CdS$_4$V$_3$ in No. 31, (010) surface by ML-r²SCAN → IP 4.44 eV
SSe$_2$Sr$_3$ in No. 164, (01$\bar{1}$2) surface by ML-r2SCAN+rVV10 → IP 4.65 eV